## Zr2FeSi4Rh3 in I4/mmm
ML-r²SCAN results
phonon-limited resistivity at 300 K: 37.9 μΩ cm

## Ag15Cu6Mg5La6Ca7Sr4 in P4/mbm, tetragonal
ML-r²SCAN results
formation energy: -0.22 eV/atom

## VBi2NaO6 in R3, rhombohedral
ML-r²SCAN results
estimated band gap: 2.29 eV

## a-Fe36B23P22Co19
ML-r²SCAN results
remark: a learned potential made the glass
density: 6.61 g/cm³

## AlCu2O3F in P4/nmm, tetragonal
ML-r²SCAN results
estimated band gap: 0.66 eV

## a-Ga2O3–Ta2O5–WO3 (27.9 mol% Ga2O3, 27.1 mol% Ta2O5, 45 mol% WO3)
ML-r2SCAN with HSE06's shift results
remark: a learned potential made the glass; this method failed a lab check
estimated Tauc gap: 4.32 eV

## InScAg2Te4 in I-4, tetragonal, Va(Ag)
ML-DD-RSH-CAM results
remark: further charges may be stable
transition level above valence band (+1/0): 0.02 eV

## a-La0.67Zr0.21Si0.12O0.78N0.59
ML-r2SCAN with HSE06's shift results
remark: a learned potential made the glass; this method failed a lab check
estimated Tauc gap: 3.12 eV

## Cd2ZnS3 in Fdd2, orthorhombic
ML-r²SCAN results
estimated band gap: 1.79 eV

## CaSi7N10 in Pc, monoclinic, Tb(Ca), in the growth that favours it most
ML-r2SCAN with HSE06 band edges results
remark: further charges may be stable
formation energy with Fermi level in mid gap: 0.57 eV

## a-Te52Sb40Ge8
ML-r2SCAN+D3 results
remark: a learned potential made the glass
formation energy: 0.02 eV/atom

## ordered Sn0.2Ge0.8Te0.8S0.2 in R3m, rhombohedral
ML-DD-RSH-CAM with spin-orbit coupling results
estimated band gap: 0.54 eV

## Mn2Ir2Au2Al in R3
ML-r²SCAN results
plasma frequency: 2.74 eV

## C16H20GeN2O18 in P-1
ML-r2SCAN+U+rVV10 results
estimated band gap: 2.77 eV

## HfYN2 in Pnma, orthorhombic, Hf_Y–Y_Hf double antisite, charge: 0
ML-r²SCAN results
energy to exchange two nearby atoms: 0.88 eV

## Ba0.5Sr0.5Zr0.25Hf0.75O3/Sr0.5Ca0.5Zr0.75Ti0.25O3 heterojunction on Ca0.5Pb0.5ZrO3(001)
an ML model of a dielectric-dependent hybrid with spin–orbit coupling results
remark: this method failed a lab check
hole barrier from the first layer into the second: -0.18 eV